Rough figures, taken from calculations and perturbed at random.

For Sc-site Al in C-type Sc2O3, the (1+/0) CTL above the VBM at the approximate r2SCAN level of theory is -0.3 eV.
The approximate PBE0 prediction for the (2+/0) CTL above the VBM of a defect pair of Si-site Al and a vacancy on the N sublattice in beta-Si3N4 (P6_3/m) is 1.57 eV.
Within approximate HSE06, the (0/1-) CTL above the VBM for P on Si's site next to a vacancy of Si in alpha-quartz SiO2 (P3221) (remark: P_Si–v_Si(-1) has rearranged away from the named sites; the host may rearrange around P_Si–v_Si(-1)) comes to about 2.92 eV.
What does approximate HSE06 give for the (1+/0) CTL above the VBM of a defect pair of W-site Mo and Se-site N in 2H-WSe2 (remark: at or just beyond a band edge in HSE06)? -0.28 eV.
For reference, the approximate r2SCAN (1-/2-) CTL above the VBM for a defect pair of Si-site Al and Si-site Al in α-quartz SiO2 (P3_221) is 2.95 eV.
With the approximate PBE0 functional, the (0/2-) CTL above the VBM for an O self-interstitial in monoclinic Ga2O3 works out to 3.78 eV.
System: Al-site Y in 2H-AlN (remark: at or just beyond a band edge in HSE06); functional: approximate PBE0; (0/1-) CTL above the VBM: about 6.19 eV.
The approximate r2SCAN data give the (0/1-) CTL above the VBM for a defect pair of O-site N and Zr-site Y in zircon (ZrSiO4) as about 1.2 eV.
Approximate r2SCAN (5+/2+) CTL above the VBM for a defect pair of O-site N and Si-site P in hafnon (HfSiO4) (remark: N_O–P_Si(+5) may not be converged): about 0.00 eV.
In the approximate HSE06 description of a defect pair of a vacancy on the O sublattice and an interstitial H atom in bixbyite In2O3 (Ia-3) (remark: the atom fills the vacancy), the (3+/1+) CTL above the VBM is about 2.2 eV.
Approximate PBE0 puts the (1+/1-) CTL above the VBM for an interstitial H atom in A-La2O3 at 3.27 eV.
At the approximate PBE0 level, the (1+/0) CTL above the VBM for a defect pair of Al-site Mg and an interstitial H atom in theta-Al2O3 is about 0.34 eV.
For a system consisting of a defect pair of Zn-site Ga and a vacancy on the Zn sublattice in B4 ZnO, the approximate PBE0 (1+/0) CTL above the VBM is about 0.84 eV.
The table lists the approximate HSE06 (1+/0) CTL above the VBM for a defect pair of antisite Si on the N sublattice and Si-site Ti in beta-Si3N4 as 2.61 eV.
Question: For O on N's site next to interstitial H in β-Si3N4 (P63/m) (remark: the host may rearrange around O_N–H_i(0)), what is the (0/2-) CTL above the VBM in approximate PBE0? Answer: 6.31 eV.
Modelling a defect pair of O-site N and O-site N in rhombohedral AlLaO3 (R-3c) with approximate r2SCAN, one finds that the (1+/0) CTL above the VBM is about 1.62 eV.
